All results below come from a machine-learned surrogate that estimates what the named method would give; none is a calculation or measurement. Some random noise has been added.

For the EuSi2 (ThSi2 type)/Ge(110) heterointerface hosting the In_Ge substitutional defect (remark: an idealized interface), the surrogate r2SCAN segregation energy per atom (most stable interface position minus a position inside the semiconductor) is -0.99 eV.
The surrogate HSE06 sequential binding energy (energy with which the preformed neutral cluster holds one further neutral interstitial) for a dopant-vacancy complex of composition MgV in germanium after capturing the F interstitial is 1.8 eV.
If surrogate HSE06 is used for SiGe containing the Co-on-Si substitution and N occupying one Ge site as nearest neighbours (remark: all defects neutral), the resulting defect-defect binding energy is 1.8 eV.
Q: What is the surrogate HSE06 binding energy (drop in energy from two distant neutral defects to one neutral pair) for silicon containing a single Au interstitial and a substitutional Te atom as nearest neighbours? A: about 0.4 eV.
Question: For Mn substituting for Si with the Zn_Ge substitutional defect as its nearest neighbour in SiGe, what is the pair binding strength (energy by which the neutral pair lies below its separate neutral constituents) in surrogate HSE06? Answer: 0.90 eV.
Entry for Sn on the Si sublattice located at the Si(001)/ZrOs (relaxed from COD 1523503) boundary (remark: an idealized interface): surrogate r2SCAN interface segregation energy (referenced to the dopant inside the semiconductor, negative if the best interface site attracts it) = -0.9 eV.
We consider Te on a host lattice site at the Ge(110) face beneath a layer of V3Si (remark: an idealized interface), for which the surrogate r2SCAN segregation energy (energy change on moving the dopant from inside the semiconductor to its most stable interface site) is -2.4 eV.
